Within an ML model of a learned potential, melt-quenched amorphous arsenic-antimony-tellurium-selenium (10 at.% As, 10 at.% Sb, 37 at.% Te and 43 at.% Se) is found to have a ρ of 5.14 g/cc.